Surrogate-model predictions

monoclinic gallium sesquioxide, interstitial iron atom complexed with a nitrogen substitutional on oxygen by ML-predicted HSE06 -> binding energy of the complex ((N_O–Fe_i)^+1 formed from N_O^0 + Fe_i^+1, > 0 is attractive) 0.96 eV
corundum (aluminum(III) oxide), selenium substitutional on oxygen complexed with a silver substitutional on aluminum by surrogate HSE06 (remark: shallow levels aren't counted) -> (+2/+1) defect level above the top of the valence band 1.44 eV
monoclinic ZrO2 (space group P21/c), La on Zr's site next to P on O's site by ML-HSE06 -> binding energy of the complex ((La_Zr–P_O)^+6 formed from La_Zr^-1 + P_O^+7, > 0 is attractive) 1.69 eV
cubic boron nitride, silicon substitutional on boron complexed with a selenium substitutional on nitrogen by surrogate HSE06 (remark: shallow levels aren't counted) -> (+2/0) defect level above the top of the valence band 3.92 eV
cadmium(II) telluride, migration of the Y_Cd–V_Cd pair, charge state -1 by ML-estimated r2SCAN -> migration barrier 1.25 eV
elemental silicon, interstitial potassium atom complexed with zinc on a lattice site by ML-estimated HSE06 -> binding energy of the complex ((Zn_Si–K_i)^0 formed from Zn_Si^-1 + K_i^+1, > 0 is attractive) 0.79 eV
iridium, migration of the P_Ir–V_Ir pair by estimated r2SCAN -> migration barrier 1.61 eV
zinc-blende SiGe (space group F-43m), interstitial Cr next to interstitial Cu, an ordered alloy by ML-predicted HSE06 -> binding energy of the complex (Fermi energy at the conduction band edge, > 0 is attractive) 0.74 eV
C (space group Fd-3m), Pd migration by the interstitial mechanism, diamond-cubic, charge +1 by estimated r2SCAN -> migration barrier 2.69 eV
beta-Si3N4 (space group P63/m), S on N's site next to Ti on Si's site by estimated HSE06 -> binding energy of the complex (neutral pair from neutral constituents, > 0 is attractive) 2.29 eV
wurtzite beryllium monoxide (space group P6_3mc), migration of the S_O–V_O pair, charge state +2 by estimated r2SCAN -> migration barrier 2.66 eV
zircon-type ZrSiO4 (space group I4_1/amd), migration of the sulfur interstitial, charge state -2 by ML-estimated r2SCAN -> migration barrier 0.39 eV
zinc monoxide, interstitial sodium atom complexed with an interstitial copper atom by ML-predicted HSE06 -> binding energy of the complex (Fermi energy at the valence band edge, > 0 is attractive) -0.81 eV
alpha-quartz SiO2 (space group P3221), Ba on Si's site next to P on O's site by ML-HSE06 -> binding energy of the complex (Fermi energy at mid-gap, > 0 is attractive) 3.43 eV
c-diindium trioxide, tin substitutional on indium complexed with a sodium substitutional on indium by surrogate HSE06 (remark: shallow levels aren't counted) -> (0/−1) defect level above the top of the valence band 0.73 eV
tetragonal strontium titanium trioxide, tin substitutional on strontium complexed with a carbon substitutional on oxygen by ML-HSE06 -> binding energy of the complex ((C_O–Sn_Sr)^+2 formed from C_O^0 + Sn_Sr^+2, > 0 is attractive) 1.36 eV
aluminium nitride, interstitial carbon atom complexed with an iron substitutional on aluminum by estimated HSE06 -> binding energy of the complex ((Fe_Al–C_i)^-2 formed from Fe_Al^-1 + C_i^-1, > 0 is attractive) 0.7 eV
2H-tungsten(IV) sulfide, silicon substitutional on sulfur complexed with a niobium substitutional on tungsten by surrogate HSE06 (remark: shallow levels aren't counted) -> (0/−1) defect level above the top of the valence band 0.33 eV
wurtzite GaN (space group P63mc), Be on Ga's site next to interstitial Mn by estimated HSE06 -> binding energy of the complex ((Be_Ga–Mn_i)^+2 formed from Be_Ga^-1 + Mn_i^+3, > 0 is attractive) 2.83 eV
hexagonal lanthanum sesquioxide (space group P-3m1), migration of the Cl_O–V_O pair, charge state +1 by ML-r2SCAN -> migration barrier 2.63 eV
YF3 (space group Pnma), Fe migration by the interstitial mechanism, orthorhombic, charge +2 by ML-predicted r2SCAN -> migration barrier 1.52 eV
m-hafnium(IV) oxide, native oxygen interstitial complexed with a lutetium substitutional on hafnium by estimated HSE06 -> binding energy of the complex ((Lu_Hf–O_i)^-1 formed from Lu_Hf^-1 + O_i^0, > 0 is attractive) 0.3 eV
molybdenite (moly disulfide) (space group P6_3/mmc), titanium substitutional on molybdenum complexed with a hafnium substitutional on molybdenum by ML-estimated HSE06 (remark: shallow levels aren't counted) -> (0/−1) defect level below the bottom of the conduction band 1.4 eV
Cu2O (space group Pn-3m), Hf on Cu's site next to interstitial H by ML-predicted HSE06 (remark: shallow levels aren't counted) -> (+1/0) defect level above the top of the valence band 0.65 eV
4H-carborundum (space group P6_3mc), native carbon interstitial complexed with a germanium substitutional on carbon by ML-estimated HSE06 (remark: shallow levels aren't counted) -> (+2/+1) defect level above the top of the valence band 1.37 eV
tetragonal rutile tin(IV) oxide, silicon substitutional on tin complexed with a lanthanum substitutional on tin by ML-estimated HSE06 -> binding energy of the complex (Fermi energy at mid-gap, > 0 is attractive) 0.52 eV
HfZrO4 (space group Pc), Mn on Hf's site next to Sc on Hf's site, an ordered alloy by ML-predicted HSE06 -> binding energy of the complex ((Mn_Hf–Sc_Hf)^-3 formed from Mn_Hf^-2 + Sc_Hf^-1, > 0 is attractive) -0.25 eV
ZnTe (space group F-43m), Sn migration by the interstitial mechanism, zinc-blende, charge +2 by ML-predicted r2SCAN -> migration barrier 0.93 eV
zircon-type hafnium(IV) silicate, titanium substitutional on silicon complexed with an indium substitutional on silicon by ML-estimated HSE06 -> binding energy of the complex ((In_Si–Ti_Si)^+1 formed from In_Si^+1 + Ti_Si^0, > 0 is attractive) 0.28 eV
alpha-quartz GeO2 (space group P3121), Ti on Ge's site next to interstitial Cl by surrogate HSE06 (remark: shallow levels aren't counted) -> (0/−1) defect level above the top of the valence band 3.58 eV
CuAu-type In0.5Ga0.5As, interstitial nitrogen atom complexed with a scandium substitutional on indium, ordered arrangement of the alloy atoms by ML-HSE06 -> binding energy of the complex ((Sc_In–N_i)^-1 formed from Sc_In^0 + N_i^-1, > 0 is attractive) 0.45 eV
rhombohedral perovskite lanthanum aluminium oxide, lithium substitutional on lanthanum complexed with a gallium substitutional on aluminum by surrogate HSE06 (remark: shallow levels aren't counted) -> (−1/−2) defect level above the top of the valence band 0.73 eV